Surrogate-model predictions

formula  method  remark  work of separation [J/m²]
Cu(001)/O-terminated PtCoO2(01−11) (delafossite structure)  ML-estimated r2SCAN+rVV10  this method has passed no lab check, and failed one on pairs that react  2.25
film of cubic NbRh3(111) on rhombohedral MgB9N(0001)  ML-estimated r2SCAN+rVV10  this method failed a lab check: work of separation  5.26
P-6m2 MoP(10-10) on Pmn21 Cu2CdGeS4(110)  ML-estimated r2SCAN+rVV10  this method failed a lab check: work of separation  0.79
Al3Sc(111) on SnO2(110) (rutile structure)  ML-estimated r2SCAN+rVV10  this method failed a lab check: a work of adhesion's change between two substrates  2.24
film of cubic Co2FeAl(100) on orthorhombic InS(100)  ML-estimated r2SCAN+rVV10  this method failed a lab check: work of separation  2.28
film of monoclinic Pd7Se2(100) on rhombohedral TeO3(01-12)  ML-estimated r2SCAN+rVV10  this method failed a lab check: work of separation  2.27
Ia-3 Pr2O3(100) on I4/mmm Ba4As2O(001)  ML-estimated r2SCAN+rVV10  -  1.18
film of cubic HfB12(111) on monoclinic CaAl4O7(100)  ML-estimated r2SCAN+rVV10  this method failed a lab check: work of separation  1.46
film of tetragonal Nb3Si(100) on cubic TaC(100)  ML-estimated r2SCAN+rVV10  -  2.89
film of cubic NdCd(110) on cubic Rh2P(111)  ML-estimated r2SCAN+rVV10  -  2.93
film of cubic Co2MnGa(110) on hexagonal Ho(0001)  ML-estimated r2SCAN+rVV10  -  3.41
film of rhombohedral AlF3(0001) on rhombohedral RbNdSe2(10-14)  ML-estimated r2SCAN+rVV10  -  0.68
P63/mmc BaAgP(10-10) on F-43m GaSb(110)  ML-estimated r2SCAN+rVV10  -  0.76
Pa-3 ZnSe2(110) on Fd-3m ZnRh2O4(110)  ML-estimated r2SCAN+rVV10  -  2.15
Au(001) on CoSi2(110) (fluorite structure)  ML-estimated r2SCAN+rVV10  this method has passed no lab check, and failed one on pairs that react  2.66
film of hexagonal Hf5Si3(0001) on hexagonal Nb2AlC(0001)  ML-estimated r2SCAN+rVV10  -  4.66
C2/m Pt3Si(11-1) on R-3m LiRhO2(10-14)  ML-estimated r2SCAN+rVV10  this method failed a lab check: work of separation  2.09
film of hexagonal Pt2Ge(10-10) on cubic Co2FeAl(111)  ML-estimated r2SCAN+rVV10  -  3.9
film of orthorhombic CuTe(001) on tetragonal Li2CN2(101)  ML-estimated r2SCAN+rVV10  this method failed a lab check: work of separation  0.28
Pb(111)/Zr-terminated SrZrO3(101) (orthorhombic perovskite structure)  ML-estimated r2SCAN+rVV10  this method failed a lab check: a work of adhesion's change between two substrates  0.6
In(101)/Sn-terminated Zr2SnC(0001) (211 MAX structure)  ML-estimated r2SCAN+rVV10  this method has passed no lab check, and failed one on pairs that react  1.42
Pm-3m Ni3Si(111) on I4/mcm W5Si3(110)  ML-estimated r2SCAN+rVV10  -  4.39
film of orthorhombic Ir3Si4(100) on rhombohedral LaCuO2(01-12)  ML-estimated r2SCAN+rVV10  this method failed a lab check: work of separation  2.36
film of hexagonal Hf(10-11) on tetragonal FePt(001)  ML-estimated r2SCAN+rVV10  -  5.08